Estimated by a model fitted to DFT

At the ML-r2SCAN level, H_Si with a neighbouring V_Si [-1] in SiC (F-43m) (3C) shows an activation energy for migration of 4.4 eV.